# Machine-learning estimates for known or invented materials (not first-principles results)

ML-r2SCAN with HSE06 band edges run on Y5Ge3 on AlGaAs2(001) (remark: this method failed a lab check) finished: electron barrier height = 0.53 eV